# Machine-learning estimates for possibly hypothetical materials

Within an ML model of the study of adsorption in HSE06 (starting from r²SCAN's structures), the (101) surface of Sr9Ca10Si3Sb4As16 (Pnma) is found to have a ΔE_H* (HSE06) of -0.50 eV.
The (11$\bar{2}$0) surface of Ti$_{3}$Ni$_{3}$PtZnGe$_{4}$ (R3m) was studied in ML-RPBE, where its adsorption energy of atomic sulfur at the GGA-RPBE level equals -2.23 eV.
Within an ML model of the study of adsorption in HSE06+D4 (starting from r²SCAN's structures), the (111) surface of Ti$_{2}$Zn$_{2}$Al (Cmmm) is found to have a HSE06-D4 adsorption energy of OH of -1.96 eV.
Within an ML model of the study of adsorption in HSE06 (starting from r²SCAN's structures), the (010) surface of SrCuSc$_{2}$ (Cmcm) is found to have a HSE06 adsorption energy of CH$_{3}$ of 0.14 eV.